Estimated by a model fitted to DFT

Au₂O₃(110) [Fdd2] deposited on CdS(110) [F4̄3m] | estimated r²SCAN+rVV10 | work of separation W_sep 2.17 J m-2
CuAu(001) [P4/mmm] deposited on VB₂(101̄2) [P6/mmm] | estimated r²SCAN+rVV10 | work of separation W_sep 4.11 J m-2